Surrogate-model predictions

Task: estimate the surrogate r²SCAN result for La hopping between interstitial positions in zincblende GaSb [No. 216] (triply positive).
Answer: migration barrier 1.28 eV

Q: What does ML-r²SCAN give for Fe hopping between interstitial positions in bixbyite Sc2O3 [No. 206] (doubly positive)?
A: The migration barrier is 1.28 eV.